Calculated results with some random noise added

Task: estimate the approximate HSE06 result for Cl incorporated on the S sublattice complexed with W incorporated on the Mo sublattice in 2H-molybdenum disulfide (space group P63/mmc, #194).
Answer: binding energy for Cl_S^+ + W_Mo^0 ⇌ (Cl_S–W_Mo)^+ (positive if bound) -0.41 eV

Q: What does approximate HSE06 give for Al on Ge's site next to Ga on Ge's site in rutile GeO2 (space group P42/mnm)?
A: The (-/2-) double acceptor level above the valence band is 0.9 eV.

Q: What does approximate HSE06 give for a Bi substitutional complexed with a Sb substitutional in silicon?
A: The binding energy for EF at midgap (positive if bound) is -0.22 eV.

Task: estimate the approximate HSE06 result for Ti incorporated on the Hf sublattice complexed with a vacant Hf site in tetragonal hafnium silicate (space group I41/amd, #141).
Answer: binding energy for neutral defects (positive if bound) 0.48 eV

Q: What does approximate HSE06 give for C incorporated on the B sublattice complexed with the H interstitial in hexagonal boron nitride?
A: The binding energy for neutral defects (positive if bound) is 3.86 eV.

Task: estimate the approximate HSE06 result for Ca incorporated on the La sublattice complexed with Sr incorporated on the La sublattice in rhombohedral perovskite lanthanum aluminate.
Answer: (+/0) donor level above the valence band 0.08 eV

Q: What does approximate r²SCAN give for diffusion of Ta-site Si via Ta vacancies in rock-salt tantalum carbide (remark: The lowest form has the vacancy as far from the guest as the definition allows, so they may repel, and be kept together only by the definition)?
A: The 3D migration energy barrier Em is 4.2 eV.

Task: estimate the approximate HSE06 result for C on Al's site next to Zn on Al's site in α-Al2O3 (space group R-3c) (remark: C_Al–Zn_Al(-3) has rearranged away from the named sites; the host may rearrange around C_Al–Zn_Al(-3)).
Answer: (2-/3-) triple acceptor level above the valence band 5.95 eV

Task: estimate the approximate HSE06 result for the H interstitial complexed with the H interstitial in zinc telluride.
Answer: binding energy for H_i^- + H_i^+ ⇌ (H_i–H_i)^0 (positive if bound) 2.55 eV

Q: What does approximate HSE06 give for F incorporated on the O sublattice complexed with P incorporated on the Si sublattice in zircon-type ZrSiO4 (remark: some electrons of F_O–P_Si(-4) may be the host's own; the host may rearrange around F_O(-1); some electrons of P_Si(-3) may be the host's own)?
A: The binding energy for F_O^- + P_Si^3- ⇌ (F_O–P_Si)^4- (positive if bound) is 1.97 eV.

Task: estimate the approximate r²SCAN result for K migration by the interstitial mechanism in ZrO2 (space group P21/c) (monoclinic, charge +1).
Answer: migration energy along [0 1 0] 1.82 eV

Q: What does approximate HSE06 give for vanadium incorporated on the Si sublattice in zinc-blende silicon carbide?
A: The (0/-) acceptor level above the valence band is 2.09 eV.